# Machine-learning estimates for real and hypothetical materials

[ML-HSE06 + spin-orbit coupling] junction between Al₀.₁₂₅Ga₀.₈₇₅As₀.₄₃₇₅Sb₀.₅₆₂₅ and Al₀.₀₆₂₅Ga₀.₉₃₇₅As₀.₄₃₇₅Sb₀.₅₆₂₅, coherently strained to (001)-oriented In₀.₁₈₇₅Al₀.₈₁₂₅As (remark: this method failed a lab check): conduction band offset ΔEc (positive if lower in Al₀.₁₂₅Ga₀.₈₇₅As₀.₄₃₇₅Sb₀.₅₆₂₅) = 0.0 eV